Rough figures, taken from calculations and perturbed at random

| Compound | Case | Functional | Result |
|---|---|---|---|
| monoclinic HfO$_{2}$ | strontium–carbon defect pair ($\mathrm{Sr_{Hf}}$–$\mathrm{C_{O}}$) | approximate HSE | trap level E$_{t}$ − E$_{v}$ (−3/−4) 4.01 eV |
| monoclinic ZrO$_{2}$ | vacancy–carbon defect pair ($\mathrm{V_{O}}$–$\mathrm{C_{O}}$) | approximate HSE | complex binding energy (neutral defects, positive = bound) 3.69 eV |